Compound  Space group  Method  Formation energy [eV per atom]
Ba₆Bi₂O₁₁  P1  ML-r2SCAN meta-GGA  -2.31